# Predictions of a model fitted to DFT (not simulated directly)

| Compound | Space group | Method | ε_2 at 0.5 eV excluding the intraband (Drude) term |
|---|---|---|---|
| Y12Ga2SnP15 | I4/mmm | ML-r2SCAN | 10.0 |